Estimated by a model fitted to DFT

Formula & Method & Remark & Work of separation [J/m²] \\
\hline
Pnma Ba3GeO (010)/Pnma BaI2 (100) stack & ML-r²SCAN+rVV10 & - & 0.55 \\
Fm-3m Au (111)/Cmcm ZrGe2 (021) stack & ML-r²SCAN+rVV10 & - & 1.94 \\
Pnnm FeP2(101) on Pnma Na2S5(110) & ML-r²SCAN+rVV10 & - & 0.67 \\
interface between Ta (110) and GeO2 (100) (rutile structure) & ML-r²SCAN+rVV10 & this method failed a lab check: a work of adhesion's change between two substrates & 4.26 \\
interface between Cu3Au (111) and ZrO2 (100) (polar orthorhombic hafnia structure) & ML-r²SCAN+rVV10 & this method failed a lab check: a work of adhesion's change between two substrates & 0.81 \\
P-6m2 NbN (10-10)/P63/mmc NiAs (10-11) stack & ML-r²SCAN+rVV10 & - & 1.72 \\
Fm-3m Cu (100)/Pm-3m RbAu (100) stack & ML-r²SCAN+rVV10 & this method failed a lab check: work of separation & 1.47 \\
Pnma Ru2Si (100)/P63mc CdSe (10-10) stack & ML-r²SCAN+rVV10 & this method failed a lab check: work of separation & 2.09 \\